A fitted model's guesses for real and hypothetical materials (not calculations)

When Cu1 Li3 Te2 (space group P4̄m2) is calculated with ML-r2SCAN+rVV10, the predicted E_gap is 2.03 eV.
When PrNi2Bi2 (space group I4/mmm) is calculated with ML-DFT-r2SCAN (remark: 4f levels left out), the predicted E_gap is 0.00 eV.